Properties predicted by machine learning for real and hypothetical materials.

Q: What does ML-DFT (r2SCAN) give for a dilute Sr impurity in face-centered cubic aluminum?
A: The heat of solution with respect to the pure elemental solute is 1.71 eV.

Task: estimate the ML-r²SCAN+rVV10 result for the (1 0 0) surface of tetragonal ordered ZnSe0.8S0.2 (No. 82).
Answer: ionisation energy 6.03 eV

Q: What does ML-r²SCANh give for triclinic InWO4 (No. 2)?
A: The static k value is 23.5.

Q: What does ML-r²SCAN+rVV10 give for silver-indium-selenium glass (32 at.% Ag, 18 at.% In and 50 at.% Se) (remark: a learned potential made the glass)?
A: The ρ is 6.61 g/cm3.

Q: What does ML-DFT (r2SCAN) give for monoclinic Cd2ZrNbO6 (No. 12)?
A: The estimated VBM–CBM gap is 0.00 eV.

Q: What does ML-r²SCAN+rVV10 with HSE06 band edges give for LaGa2(10-12) on MgO2H2(0001) (remark: this method failed a lab check)?
A: The n-type barrier height is 1.21 eV.

Q: What does ML-r²SCAN+rVV10 give for amorphous Y50Hf34Zr16 oxide (remark: a learned potential made the glass)?
A: The ρ is 6.72 g/cm3.

Task: estimate the ML-DFT (r2SCAN) result for the (1 1 0) surface of tetragonal Dy2Mg2Sn12BiRh2 (No. 99).
Answer: work function Φ 4.06 eV

Task: estimate the ML-DFT (r2SCAN) result for the (0001) surface of trigonal Sr24Hf5WO36 (No. 147).
Answer: surface energy per unit area 0.76 J m-2

Q: What does ML-r²SCAN, quasi-harmonic to first order give for cubic Ca3Pt2In (No. 227)?
A: The average linear CTE at room temperature (r2SCAN) is 14.1 ppm/°C.

Q: What does ML-DFT (r2SCAN) give for triclinic La5C2I9 (No. 2) (for T = 300 K)?
A: The isotope-pure lattice thermal conductivity (LTC) is 0.49 W/mK.

Task: estimate the ML-r²SCAN with HSE06 band edges result for the VIr/GaSb(100) interface (remark: this method failed a lab check).
Answer: n-type barrier height 0.43 eV

Q: What does ML-DFT (r2SCAN) give for La6NiIrAu2 (P21/c)?
A: The E_f is -0.60 eV atom⁻¹.

Q: What does ML-r²SCAN with hybrid band edges give for the 4H-SiC–Nb0.6La0.4O2.1 interface (remark: a learned potential made the glass; this method failed a lab check)?
A: The conduction band offset (Nb0.6La0.4O2.1 relative to 4H-SiC) is -0.11 eV.

Q: What does ML-DFT (r2SCAN) give for δ-aluminum oxyhydroxide (No. 31)?
A: The bulk elastic modulus is 174 GPa.

Task: estimate the ML-RPBE result for the (10-10) surface of hexagonal Sr3Fe2WO9 (No. 186).
Answer: E_ads(O) from RPBE 1.73 eV

Task: estimate the ML-r²SCAN+rVV10 with HSE06 band edges result for 1L BiOBr in contact with CuZn(110) (remark: this method failed a lab check).
Answer: n-type barrier height -0.25 eV

Task: estimate the ML-HSE06 with spin–orbit coupling result for the In0.375Al0.5Ga0.125P/InP heterojunction (substrate: GaAs(110)) (remark: this method failed a lab check).
Answer: band offset VBM(In0.375Al0.5Ga0.125P) − VBM(InP) -0.49 eV

Q: What does ML-r²SCAN+rVV10 give for Sc3P2S (P63/mmc)?
A: The E_f is -1.94 eV atom⁻¹.

Q: What does ML-DFT (r2SCAN) give for TaInH2Pd4Pt (C2/m)?
A: The unscreened plasma frequency is 3.97 eV.

Q: What does ML-r²SCAN+rVV10 give for a PtO2(010)/AlGaN2(010) [wurtzite (10-10)] stack (remark: this method failed a lab check)?
A: The work of separation per unit area is 2.34 J m-2.

Task: estimate the ML-r²SCAN+rVV10 with HSE06 band edges result for a vacancy on the Te sublattice in tetragonal Pd2TeS4 (No. 121) (growth conditions most conducive to defect formation) (remark: further charges may be stable).
Answer: ΔH_f (E_F = E_VBM + E_g/2) 1.03 eV

Task: estimate the ML-DFT (r2SCAN) result for the BaSi6/α-Ga2O3(0001) interface.
Answer: interface energy per unit area -3.13 J m-2

Q: What does ML-DFT (r2SCAN) give for Si17.3Ta9.8La5.5O67.4 glass (remark: a learned potential made the glass)?
A: The formation energy is -3.07 eV atom⁻¹.

Q: What does ML-r²SCAN+rVV10 give for monoclinic Ba4Ru3S10 (No. 14)?
A: The bulk elastic modulus is 54 GPa.

Task: estimate the ML-r²SCAN with HSE06 band edges result for the IrTe2/4H-SiC(0001) interface (remark: this method failed a lab check).
Answer: n-type barrier height 1.26 eV

Task: estimate the ML-DFT (r2SCAN) result for a-SiO2/a-HfO2 (oxide layer: 75% Ga + 25% Ra) (remark: a learned potential made the glass; this method failed a lab check; the HfO2 is largely crystalline).
Answer: shift in threshold voltage -0.373 V

Task: estimate the ML-hybrid DFT (HSE06) result for monoclinic K3MoO3(VO4) (No. 12).
Answer: ion-clamped dielectric constant 2.72

Q: What does an ML model of the study of adsorption in HSE06 (starting from r²SCAN's structures) give for the (001) surface of FeNbO4 (C2/m)?
A: The NH3 adsorption energy (HSE06) is -0.86 eV.

Task: estimate the ML-r²SCAN+rVV10 result for the (0 0 1) surface of tetragonal AgMg2AlSe4 (No. 121) (from the bulk band edges).
Answer: ionisation energy 7.22 eV

Task: estimate the ML-r²SCAN+rVV10 with HSE06 band edges result for the Ag(111)/fluorite-structured SrF2(111) interface.
Answer: n-type barrier height 3.66 eV

Task: estimate the ML-DFT (r2SCAN) result for tetragonal Ca5Ag4Au (No. 123).
Answer: estimated VBM–CBM gap 0.00 eV